At the ML-r2SCAN level, Co2Sc2Si2C (Immm, No. 71) shows a ρ0λ along the best axis of 13 ×10⁻¹⁶ Ω m².
According to ML-r2SCAN, Ni9Cu2Co8Fe7Hf7Sb7 (P4mm, No. 99) has a ρ0λ along the best axis of 20 ×10⁻¹⁶ Ω m².
At the ML-r²SCAN+rVV10 level, Sc3I7Br (P3m1) shows a ρ0λ along the best axis of 60 ×10⁻¹⁶ Ω m².
According to ML-r2SCAN, Sn2AgZr9 (P4/mmm, No. 123) has a ρ0λ along the best axis of 17 ×10⁻¹⁶ Ω m².
According to ML-r2SCAN, Ru3In2Zn3Sr4 (P2/m, No. 10) has a ρ0λ along the best axis of 20 ×10⁻¹⁶ Ω m².
According to ML-r2SCAN, Rh3Ru4Bi2InSc7 (P4/mmm, No. 123) has a ρ0λ along the best axis of 18 ×10⁻¹⁶ Ω m².
According to ML-r2SCAN, Ag4La2Ca3 (P21/c, No. 14) has a ρ0λ along the best axis of 27 ×10⁻¹⁶ Ω m².
According to ML-r2SCAN, Fe2CaGe3 (Cmcm, No. 63) has a ρ0λ along the best axis of 44 ×10⁻¹⁶ Ω m².
According to ML-r2SCAN, TiHfMn2 (P4/mmm) has a ρ0λ along the best axis of 6.9 ×10⁻¹⁶ Ω m².
According to ML-r2SCAN, InMn10SrS12 (Imma, No. 74) has a ρ0λ along the best axis of 95 ×10⁻¹⁶ Ω m².
According to ML-r2SCAN, Cd6Mg5Y (C2/m, No. 12) has a ρ0λ along the best axis of 14 ×10⁻¹⁶ Ω m².
At the ML-r2SCAN level, La12ZrSc4Rh3 (P4mm) shows a ρ0λ along the best axis of 19 ×10⁻¹⁶ Ω m².
According to ML-r2SCAN, Sn2Na3H2 (P21/m, No. 11) has a ρ0λ along the best axis of 25 ×10⁻¹⁶ Ω m².
According to ML-r2SCAN, AgCuPdBa (R3m, No. 160) has a ρ0λ along the best axis of 15 ×10⁻¹⁶ Ω m².
At the ML-r2SCAN level, Sc4YS5 (Immm, No. 71) shows a ρ0λ along the best axis of 9 ×10⁻¹⁶ Ω m².
At the ML-r2SCAN level, Co3Y2P4 (P-4m2, No. 115) shows a ρ0λ along the best axis of 16 ×10⁻¹⁶ Ω m².